At the ML-r²SCAN+rVV10 level, the (01-15) facet of SrBi2Se4 in R-3m, rhombohedral (from the bulk band edges) shows an ionization energy of 4.96 eV.

According to ML-r²SCAN+rVV10, a-SiO2-HfO2-Nb2O5-Ta2O5 (molar ratio 46.3:40.7:10.2:2.8) (remark: a learned potential made the glass) has a density of 5.16 g/cm³.

According to ML-HSE06, CsKZnCl4 in F222 has an estimated band gap of 6.04 eV.

At the ML-r²SCAN+rVV10 level, Mn3AlO6 in Pm, monoclinic (remark: without LO-TO splitting) shows a highest zone-center phonon frequency of 769 cm-1.

According to ML-r²SCAN+rVV10, Rh(001) on PbWO4(101) (scheelite structure) (remark: this method failed a lab check) has a work of separation of 1.00 J/m².

According to ML-r²SCAN+rVV10, Ni(110) (Fm-3m) with a LaRh2(110) (Fd-3m) overlayer (remark: this method failed a lab check) has a work of separation of 4.06 J/m².

According to ML-r2SCAN, the (10-13) facet of Al5Nb3O12 in P6_3/mmc, hexagonal (from the bulk band edges) has an ionization energy of 4.60 eV.

At the ML-PBE0 level, Sr2ZrGeO6 in Fm-3m, cubic shows an electronic permittivity of 3.90.

At the ML-r²SCAN with HSE06 band edges level, the V_Ti defect in TiCoO3 in Pnma, orthorhombic (remark: further charges may be stable) shows a transition level above valence band (0/-1) of 0.94 eV.

According to ML-r2SCAN, the (101) surface of LaMn2Si2C in P4/mmm has a work function of 4.22 eV.

According to an ML model of a dielectric-dependent hybrid with spin–orbit coupling, the junction between Sr0.5Ca0.5TiO3 and SrSnO3, (001) orientation, at the in-plane lattice constant of SrTiO3 (remark: this method failed a lab check) has an electron barrier from the first layer into the second of 0.14 eV.

According to ML-r2SCAN, Ni7AlSi2 in I4/mmm, tetragonal has a plasma frequency of 3.82 eV.